Machine-learning estimates:

Q: What does ML-r²SCAN give for the dilute limit of S doping in Rh?
A: The heat of solution from its element is 1.07 eV.

Q: What does ML-r2SCAN+rVV10 with HSE06 band edges give for the cubic TiN (100)/layered perovskite Ca<sub>3</sub>Ti<sub>2</sub>O<sub>7</sub> (100) interface (remark: this method failed a lab check)?
A: The electron barrier is 0.19 eV.

Task: estimate the ML-r²SCAN result for orthorhombic Ti<sub>6</sub>GaC<sub>4</sub> [Pmmn, #59].
Answer: predicted band gap 0.00 eV

Task: estimate the ML model of a learned potential result for non-crystalline Si-La-Y-O (cation ratio Si:La:Y = 49:42:9).
Answer: density 4.48 g/cm³